A fitted model's guesses for known or invented materials (not first-principles results).

Q: What does ML-HSE06 give for RbTlOs2O8 (C2/m)?
A: The predicted energy band gap is 2.03 eV.

Q: What does ML-r2SCAN+rVV10 give for cubic sodium fluoride (100) on top of hexagonal lanthanum bromide (10-10) (remark: this method failed a lab check)?
A: The W_sep is 0.12 J m⁻².

Task: estimate the ML-r2SCAN with hybrid band edges result for a-La₀.₆Hf₀.₄O₁.₇ on 1L-MoTe₂ (remark: a learned potential made the glass; this method failed a lab check).
Answer: conduction band offset (La₀.₆Hf₀.₄O₁.₇ relative to MoTe₂) 2.94 eV

Task: estimate the ML-r2SCAN+rVV10 result for melt-quenched amorphous Hf–Te–Se–S (30 at.% Hf, 47 at.% Te, 8 at.% Se and 15 at.% S) (remark: a learned potential made the glass).
Answer: Young's modulus (Y) 33.8 GPa

Q: What does ML-r2SCAN on a learned potential's paths give for V_O migration in tetragonal Sc₂Ca₃O₆ (I4/mmm) (ion charge: -2, path: the easiest)?
A: The migration energy ΔE_m is 0.51 eV.

Q: What does ML-r2SCAN give for monoclinic PtMnNd₂O₆ (P2₁/c)?
A: The static dielectric constant κ is 19.2.

Q: What does ML-r2SCAN give for melt-quenched amorphous GaScAlON (17.8 at.% Ga, 18.3 at.% Sc, 7.4 at.% Al, 39 at.% O and 17.5 at.% N) (remark: a learned potential made the glass)?
A: The formation energy E_f is -2.35 eV atom⁻¹.

Task: estimate the ML-r2SCAN result for melt-quenched amorphous zinc gallium titanium oxide (Ga/(Zn+Ga+Ti) = 0.19, Ti/(Zn+Ga+Ti) = 0.08) (remark: a learned potential made the glass).
Answer: static dielectric constant 13.4